Task: estimate the ML-r²SCAN result for Ge3 Sb1 Ti12 (space group #47).
Answer: free-carrier plasma frequency 2.73 eV

Task: estimate the ML-r2SCAN, from the Fermi surface result for Hf1 La2 Pt1 (space group #99).
Answer: directionally averaged Drude plasma energy 3.63 eV

Q: What does ML-r²SCAN give for Au9 Pt3 Sc2 Zr2 (space group #123)?
A: The free-carrier plasma frequency is 3.70 eV.

Q: What does ML-r²SCAN give for Ba3 Mg1 Sr12 (space group #139)?
A: The free-carrier plasma frequency is 1.60 eV.

Q: What does ML-r²SCAN give for Ca2YMg3 (space group P4/mmm)?
A: The free-carrier plasma frequency is 4.05 eV.

Task: estimate the ML-r²SCAN result for Mo5 Nb6 Pt1 (space group #71).
Answer: free-carrier plasma frequency 4.67 eV

Q: What does ML-r²SCAN give for Sc8Zn2In (space group C2/m)?
A: The free-carrier plasma frequency is 1.50 eV.

Task: estimate the ML-r2SCAN+rVV10 result for Se6 Sr1 Y5 (space group #12).
Answer: free-carrier plasma frequency 4.59 eV